Predictions of a model fitted to DFT for real and hypothetical materials:

[ML-r2SCAN+rVV10] Pb₃Se₄ (R3̄m, no. 166), neutral vacant selenium site (Va_Se), at the Se-rich extreme: formation energy = 0.85 eV
[ML-r²SCAN] Ba5Sn3 (P63/mcm), neutral Sn vacancy, Sn-rich: formation energy = 1.69 eV
[ML-r²SCAN] Zr₂FePtBi₂ (I4̄2d, no. 122), neutral vacant iron site (Va_Fe), at the Fe-rich extreme: formation energy = 0.89 eV
[ML-r²SCAN] Ga6Ir7 (P21/m), neutral Ir vacancy, Ir-rich: formation energy = 0.32 eV
[ML-r²SCAN] VCo₃B₄ (Pm, no. 6), neutral vacant cobalt site (Va_Co), at the Co-rich extreme: formation energy = 1.58 eV
[ML-r²SCAN] Br5TaC6 (C2/m), neutral C vacancy, C-rich: formation energy = 1.19 eV
[ML-r²SCAN] NbRhSi₃ (Cmcm, no. 63), neutral vacant niobium site (Va_Nb), at the Nb-rich extreme: formation energy = 2.58 eV
[ML-r2SCAN+rVV10] YGaIrO6 (P-31c), neutral Ga vacancy, Ga-rich: formation energy = 7.69 eV
[ML-r²SCAN] Mn₂HfS₄ (P4₁22, no. 91), neutral vacant sulfur site (Va_S), at the S-rich extreme: formation energy = 3.50 eV
[ML-r²SCAN] CaNiGa₄ (Cmcm, no. 63), neutral vacant gallium site (Va_Ga), at the Ga-rich extreme: formation energy = 1.11 eV
[ML-r2SCAN+rVV10] Gd₂Re₂BiN₂ (Pnma, no. 62), neutral vacant nitrogen site (Va_N), at the N-rich extreme: formation energy = 3.06 eV
[ML-r²SCAN] Mn₁₃Si₃ (I4̄, no. 82), neutral vacant silicon site (Va_Si), at the Si-rich extreme: formation energy = 2.38 eV